Surrogate-model predictions

{"compound": "germanium", "system": "Sb on the Ge site paired with a Ni_i interstitial", "method": "ML-predicted HSE06", "binding energy with the Fermi level at the conduction band's bottom [eV]": -0.07}